Learned estimates of DFT results for known or invented materials (not first-principles results):

Calculations on a neutral Cu vacancy in YCu4Sn (space group F-43m) (Cu-rich) with ML-r2SCAN meta-GGA yield a formation enthalpy of 0.3 eV.